A fitted model's guesses for possibly hypothetical materials (not simulated directly).

According to ML-r²SCAN+rVV10, Sr5P10Se15S9O6 (No. 7) has a vibrational free energy F_vib at T = 200 K of 26 meV per atom.